These calculated values have been blurred a little, so none is exact

| Formula | Symmetry | Case | Functional | Remark | Result |
|---|---|---|---|---|---|
| 4H-SiC | P63mc | Ga on Si's site next to vanadium (V, which isn't a vacancy) on Si's site | approximate HSE06 | - | pairing energy (isolated defects minus complex) for Ga_Si (q = -1) + vanadium_Si (q = 0) → (Ga_Si-vanadium_Si) (q = -1) 0.3 eV |
| monoclinic ZrO2 | - | nearest-neighbour pair of a single Y atom replacing Zr and a single Hf atom replacing Zr | approximate HSE06 | the host may rearrange around Y_Zr(+1) | binding energy associated with Hf_Zr(0) + Y_Zr(+1) → Hf_Zr–Y_Zr(+1) 0.11 eV |
| zinc-blende GaAs | - | vacancy on the As sublattice next to substitutional S on the As site | approximate HSE06 | the host may rearrange around S_As–v_As(0); S_As–v_As can rearrange into a lower defect; v_As can rearrange into a lower defect | binding energy with the Fermi level at mid-gap 0.41 eV |
| zinc-blende InP | - | Mg on In's site next to Zn on In's site | approximate HSE06 | - | pair binding energy for a Fermi level at the valence band's top -0.02 eV |